# Estimates from a network trained on simulations for materials that may not exist (not first-principles results)

## cubic K2MoO6Te [P2_13], (110) face
ML-r2SCAN results
valence band maximum below the vacuum level: 6.09 eV

## InNbO4(010) (P2/c) covered by TmAu(100) (Pm-3m)
ML-r2SCAN+rVV10 with HSE06 band edges results
remark: this method failed a lab check; 4f levels left out
n-type Schottky barrier: 0.57 eV

## In0.25Ga0.75Sb/GaSb on In0.4375Ga0.5625As(001)
ML-HSE06 + spin-orbit coupling results
remark: this method failed a lab check
VBM of the first layer relative to the second layer: 0.10 eV

## ZnSe0.6875Te0.3125/Zn0.6875Cd0.3125S on In0.625Ga0.375P(110)
ML-HSE06 + spin-orbit coupling results
remark: this method failed a lab check
VBM of the first layer relative to the second layer: 0.98 eV

## monoclinic calcium scandium selenide CaSc2Se4 [P2/m], Va_Se^×, Se-rich
ML-r2SCAN+rVV10 results
defect formation energy: 4.08 eV

## rhombohedral Be4MgTeSe4 [R-3m]
ML-HSE06 results
high-frequency dielectric constant: 5.83

## cubic nickel hydride NiH7 [Fm-3m], H_Ni + Ni_H antisite pair, charge: 0
ML-r2SCAN results
E_f (close antisite pair): 2.04 eV

## orthorhombic iridium palladium silicide Ir7PdSi8 [C222_1], Ir_Pd + Pd_Ir antisite pair, charge: 0
ML-r2SCAN results
E_f (close antisite pair): -0.04 eV